Surrogate-model predictions

{"formula": "ZrRh₃ (111) deposited on AcH₂ (111)", "xc": "surrogate r2SCAN+rVV10", "work of separation [J/m²]": 2.58}
{"formula": "P63/mmc Os(10-10) on I-42d ZnGeP2(100)", "xc": "surrogate r2SCAN+rVV10", "remark": "this method failed a lab check: work of separation", "work of separation [J/m²]": 2.99}
{"formula": "Fm-3m HfC(100) on I4/mmm Ba3In2O6(001)", "xc": "surrogate r2SCAN+rVV10", "remark": "this method failed a lab check: work of separation", "work of separation [J/m²]": 1.03}
{"formula": "NbIr₃ (110) deposited on ZrRu (100)", "xc": "surrogate r2SCAN+rVV10", "work of separation [J/m²]": 5.36}
{"formula": "TmIn₃ (110) deposited on LaBi (100)", "xc": "surrogate r2SCAN+rVV10", "work of separation [J/m²]": 1.18}
{"formula": "HoAs (100) deposited on Fe (110)", "xc": "surrogate r2SCAN+rVV10", "work of separation [J/m²]": 2.23}
{"formula": "Fm-3m K2PtCl6(110) on R-3m NaHoS2(0001)", "xc": "surrogate r2SCAN+rVV10", "work of separation [J/m²]": 0.29}
{"formula": "Zr₃Al₃C₅ (0001) deposited on Fe₃Si (111)", "xc": "surrogate r2SCAN+rVV10", "work of separation [J/m²]": 3.22}
{"formula": "ZrB₂ (0001) deposited on Ag (110)", "xc": "surrogate r2SCAN+rVV10", "work of separation [J/m²]": 2.87}
{"formula": "P-3m1 Ta2C(10-10) on Fm-3m CdO(100)", "xc": "surrogate r2SCAN+rVV10", "remark": "this method failed a lab check: work of separation", "work of separation [J/m²]": 3.41}
{"formula": "Co₂B (101) deposited on NaCl (100)", "xc": "surrogate r2SCAN+rVV10", "remark": "this method failed a lab check: work of separation", "work of separation [J/m²]": 0.8}
{"formula": "SnS₂ (0001) deposited on Ge₄As₂Te₇ (0001)", "xc": "surrogate r2SCAN+rVV10", "work of separation [J/m²]": 0.27}
{"formula": "Nb (110) deposited on GaSb (100)", "xc": "surrogate r2SCAN+rVV10", "remark": "this method failed a lab check: work of separation", "work of separation [J/m²]": 2.55}
{"formula": "Al (110) deposited on Ni₂B (110)", "xc": "surrogate r2SCAN+rVV10", "work of separation [J/m²]": 4.19}
{"formula": "MoSi₂ (101) deposited on RbCl (100)", "xc": "surrogate r2SCAN+rVV10", "remark": "this method failed a lab check: work of separation", "work of separation [J/m²]": 0.36}
{"formula": "SrMnO₃ (111) deposited on Te₂O₅ (001)", "xc": "surrogate r2SCAN+rVV10", "work of separation [J/m²]": 1.66}